Surrogate-model predictions for real and hypothetical materials (not simulated directly)

LiCuMgSnS4 in Pc by ML-r2SCAN+rVV10 (remark: without LO-TO splitting) -> highest optical phonon frequency at Γ 394 cm^-1
NiSc₃InGa₄RuO₁₅ in P2₁ by ML-r2SCAN (remark: without LO-TO splitting) -> highest optical phonon frequency at Γ 729 cm^-1
Ba₃YIn₂O₄ in P4̄2₁m by ML-r2SCAN (remark: without LO-TO splitting) -> highest optical phonon frequency at Γ 498 cm^-1
Ca₃Se₂S in Immm by ML-r2SCAN (remark: without LO-TO splitting) -> highest optical phonon frequency at Γ 249 cm^-1
RaScCuSeS2 in Cmcm by ML-r2SCAN (remark: without LO-TO splitting) -> highest optical phonon frequency at Γ 300 cm^-1
Ag₂ZnSiTe₃Se in C2 by ML-r2SCAN+rVV10 (remark: without LO-TO splitting) -> highest optical phonon frequency at Γ 379 cm^-1
Sr₃CdIrO₆ in R3̄c by ML-r2SCAN (remark: without LO-TO splitting) -> highest optical phonon frequency at Γ 611 cm^-1
Mn₂GaB₃Se₆S₂ in P1̄ by ML-r2SCAN+rVV10 (remark: without LO-TO splitting) -> highest optical phonon frequency at Γ 825 cm^-1
Sr2BeGe2O7 in P-421m by ML-r2SCAN (remark: without LO-TO splitting) -> highest optical phonon frequency at Γ 917 cm^-1
Lu(BF₄)₃ in P6₃/m by ML-r2SCAN (remark: without LO-TO splitting) -> highest optical phonon frequency at Γ 1247 cm^-1
Cu2FeCdS4 in I-42m by ML-r2SCAN (remark: without LO-TO splitting) -> highest optical phonon frequency at Γ 342 cm^-1
ErSi₂B₂Rh in C2/m by ML-r2SCAN (remark: without LO-TO splitting) -> highest optical phonon frequency at Γ 838 cm^-1
Sr₈Ca₁₈HgO₂₇ in R3̄m by ML-r2SCAN (remark: without LO-TO splitting) -> highest optical phonon frequency at Γ 519 cm^-1
NiCrTe2 in P-4m2 by ML-r2SCAN+rVV10 (remark: without LO-TO splitting) -> highest optical phonon frequency at Γ 255 cm^-1
Zn₂Ge₃PbCl₄O₄ in Pmn2₁ by ML-r2SCAN+rVV10 (remark: without LO-TO splitting) -> highest optical phonon frequency at Γ 725 cm^-1
Rb₂PSe₅ in P1̄ by ML-r2SCAN+rVV10 (remark: without LO-TO splitting) -> highest optical phonon frequency at Γ 478 cm^-1
Mg3Ni2Pd in Fd-3m by ML-r2SCAN (remark: without LO-TO splitting) -> highest optical phonon frequency at Γ 309 cm^-1
Tl₂HgSnTe₄ in I4̄2m by ML-r2SCAN+rVV10 (remark: without LO-TO splitting) -> highest optical phonon frequency at Γ 186 cm^-1
ZnCdSi2As4 in I-4 by ML-r2SCANh (remark: without LO-TO splitting) -> highest optical phonon frequency at Γ 400 cm^-1
Li₇NbO₆ in P1 by ML-r2SCAN (remark: without LO-TO splitting) -> highest optical phonon frequency at Γ 757 cm^-1
C5H5ClCuB2O3 in C2/c by ML-r2SCAN+rVV10 (remark: without LO-TO splitting) -> highest optical phonon frequency at Γ 3278 cm^-1
CsHo2Ag3Se5 in Cmcm by ML-r2SCAN+rVV10 (remark: without LO-TO splitting) -> highest optical phonon frequency at Γ 196 cm^-1
Ba4Zr3TiO12 in Amm2 by ML-r2SCAN (remark: without LO-TO splitting) -> highest optical phonon frequency at Γ 774 cm^-1
K₄Mn₃Cl₁₀ in I4/mmm by ML-r2SCAN+U+rVV10 (remark: without LO-TO splitting) -> highest optical phonon frequency at Γ 283 cm^-1
YAgZnF₆ in P3 by ML-r2SCAN (remark: without LO-TO splitting) -> highest optical phonon frequency at Γ 466 cm^-1
C18H21N in P-1 by ML-r2SCAN+rVV10 (remark: without LO-TO splitting) -> highest optical phonon frequency at Γ 3196 cm^-1
MgMoO₃ in Pnma by ML-r2SCAN+U (remark: without LO-TO splitting) -> highest optical phonon frequency at Γ 744 cm^-1
ZnGaAlTe₄ in I4̄ by ML-r2SCAN+rVV10 (remark: without LO-TO splitting) -> highest optical phonon frequency at Γ 313 cm^-1
BaMn₂As₂W₄O₁₈ in P2₁/c by ML-r2SCAN+U (remark: without LO-TO splitting) -> highest optical phonon frequency at Γ 981 cm^-1
KBaHfSbO6 in P42/mmc by ML-HSE06 (remark: without LO-TO splitting) -> highest optical phonon frequency at Γ 836 cm^-1
MnZn₂ in Immm by ML-r2SCAN (remark: without LO-TO splitting) -> highest optical phonon frequency at Γ 224 cm^-1
Ba₃Hf₂Se₇ in I4/mmm by ML-r2SCAN+rVV10 (remark: without LO-TO splitting) -> highest optical phonon frequency at Γ 240 cm^-1